Task: estimate the ML-r2SCAN meta-GGA result for amorphous SiO2/HfO2 with an oxide layer of 75% Be and 25% Sr (remark: a learned potential made the glass; this method failed a lab check; the HfO2 is largely crystalline).
Answer: threshold voltage shift -0.31 V

Q: What does ML-r2SCAN meta-GGA give for amorphous SiO2/HfO2 with an oxide layer of 50% Nb and 50% Lu (remark: a learned potential made the glass; this method failed a lab check; the HfO2 is largely crystalline)?
A: The threshold voltage shift is -0.06 V.

Task: estimate the ML-r2SCAN meta-GGA result for amorphous SiO2/HfO2 with an oxide layer of 75% Dy and 25% Li (remark: a learned potential made the glass; this method failed a lab check; the HfO2 is largely crystalline).
Answer: threshold voltage shift -0.57 V

Q: What does ML-r2SCAN meta-GGA give for (Dy,Sm)O_x-inserted amorphous SiO2/HfO2 (inserted cations: 75% Dy, 25% Sm) (remark: a learned potential made the glass; this method failed a lab check; the HfO2 is largely crystalline)?
A: The threshold voltage shift is -0.41 V.

Task: estimate the ML-r2SCAN meta-GGA result for (In,Cs)O_x-inserted amorphous SiO2/HfO2 (inserted cations: 75% In, 25% Cs) (remark: a learned potential made the glass; this method failed a lab check; the HfO2 is largely crystalline).
Answer: threshold voltage shift -0.74 V

Q: What does ML-r2SCAN meta-GGA give for (In,Pm)O_x-inserted amorphous SiO2/HfO2 (inserted cations: 75% In, 25% Pm) (remark: a learned potential made the glass; this method failed a lab check; the HfO2 is largely crystalline)?
A: The threshold voltage shift is -0.26 V.

Task: estimate the ML-r2SCAN meta-GGA result for the a-SiO2/a-HfO2 interface with VO_x interlayer (V dose 3.6×10¹⁴ cm⁻²) (remark: a learned potential made the glass; this method failed a lab check; the HfO2 is largely crystalline).
Answer: threshold voltage shift -0.23 V

Task: estimate the ML-r2SCAN meta-GGA result for amorphous SiO2/HfO2 with an oxide layer of 50% Sc and 50% W (remark: a learned potential made the glass; this method failed a lab check; the HfO2 is largely crystalline).
Answer: threshold voltage shift -0.14 V

Q: What does ML-r2SCAN meta-GGA give for (P,Mg)O_x-inserted amorphous SiO2/HfO2 (inserted cations: 75% P, 25% Mg) (remark: a learned potential made the glass; this method failed a lab check; the HfO2 is largely crystalline)?
A: The threshold voltage shift is -0.41 V.

Q: What does ML-r2SCAN meta-GGA give for amorphous SiO2/HfO2 with an oxide layer of 50% Te and 50% V (remark: a learned potential made the glass; this method failed a lab check; the HfO2 is largely crystalline)?
A: The threshold voltage shift is -0.66 V.

Q: What does ML-r2SCAN meta-GGA give for amorphous SiO2/HfO2 with an oxide layer of 75% Tm and 25% Pa (remark: a learned potential made the glass; this method failed a lab check; the HfO2 is largely crystalline)?
A: The threshold voltage shift is -0.14 V.

Q: What does ML-r2SCAN meta-GGA give for (Ca,La)O_x-inserted amorphous SiO2/HfO2 (inserted cations: 75% Ca, 25% La) (remark: a learned potential made the glass; this method failed a lab check; the HfO2 is largely crystalline)?
A: The threshold voltage shift is -0.83 V.

Q: What does ML-r2SCAN meta-GGA give for amorphous SiO2/HfO2 with an oxide layer of 75% P and 25% Ac (remark: a learned potential made the glass; this method failed a lab check; the HfO2 is largely crystalline)?
A: The threshold voltage shift is -0.54 V.

Q: What does ML-r2SCAN meta-GGA give for (Nd,Eu)O_x-inserted amorphous SiO2/HfO2 (inserted cations: 75% Nd, 25% Eu) (remark: a learned potential made the glass; this method failed a lab check; the HfO2 is largely crystalline)?
A: The threshold voltage shift is -0.54 V.

Task: estimate the ML-r2SCAN meta-GGA result for a stack with a mixed oxide of dysprosium (50%) and lithium (50%) between amorphous SiO2 and amorphous HfO2 at a coverage of 3.6×10¹⁴ cations/cm² (remark: a learned potential made the glass; this method failed a lab check; the HfO2 is largely crystalline).
Answer: threshold voltage shift -0.68 V

Task: estimate the ML-r2SCAN meta-GGA result for (Tl,Al)O_x-inserted amorphous SiO2/HfO2 (inserted cations: 75% Tl, 25% Al) (remark: a learned potential made the glass; this method failed a lab check; the HfO2 is largely crystalline).
Answer: threshold voltage shift -1.03 V

Task: estimate the ML-r2SCAN meta-GGA result for (Ce,Sc)O_x-inserted amorphous SiO2/HfO2 (inserted cations: 75% Ce, 25% Sc) (remark: a learned potential made the glass; this method failed a lab check; the HfO2 is largely crystalline).
Answer: threshold voltage shift -0.44 V

Q: What does ML-r2SCAN meta-GGA give for (Sm,Al)O_x-inserted amorphous SiO2/HfO2 (inserted cations: 75% Sm, 25% Al) (remark: a learned potential made the glass; this method failed a lab check; the HfO2 is largely crystalline)?
A: The threshold voltage shift is -0.39 V.

Task: estimate the ML-r2SCAN meta-GGA result for amorphous SiO2/HfO2 with a dipole layer of Nd oxide (remark: a learned potential made the glass; this method failed a lab check; the HfO2 is largely crystalline).
Answer: threshold voltage shift -0.57 V

Q: What does ML-r2SCAN meta-GGA give for amorphous SiO2/HfO2 with an oxide layer of 75% Ta and 25% Po (remark: a learned potential made the glass; this method failed a lab check; the HfO2 is largely crystalline)?
A: The threshold voltage shift is -0.67 V.

Task: estimate the ML-r2SCAN meta-GGA result for the a-SiO2/a-HfO2 interface with PaO_x interlayer (Pa dose 3.6×10¹⁴ cm⁻²) (remark: a learned potential made the glass; this method failed a lab check; the HfO2 is largely crystalline).
Answer: threshold voltage shift -0.21 V

Q: What does ML-r2SCAN meta-GGA give for (Mo,W)O_x-inserted amorphous SiO2/HfO2 (inserted cations: 50% Mo, 50% W) (remark: a learned potential made the glass; this method failed a lab check; the HfO2 is largely crystalline)?
A: The threshold voltage shift is -0.22 V.

Q: What does ML-r2SCAN meta-GGA give for (Po,Y)O_x-inserted amorphous SiO2/HfO2 (inserted cations: 50% Po, 50% Y) (remark: a learned potential made the glass; this method failed a lab check; the HfO2 is largely crystalline)?
A: The threshold voltage shift is -0.74 V.

Q: What does ML-r2SCAN meta-GGA give for amorphous SiO2/HfO2 with an oxide layer of 50% Rb and 50% Ti (remark: a learned potential made the glass; this method failed a lab check; the HfO2 is largely crystalline)?
A: The threshold voltage shift is -1.13 V.